ML estimates for real and hypothetical materials (not calculations).

Q: What does ML-r²SCAN give for Y in Rh at 700 K?
A: The intergranular segregation free energy is -1.18 eV.

Task: estimate the ML-r²SCAN result for oxygen in gold at 500 K.
Answer: intergranular segregation free energy -0.39 eV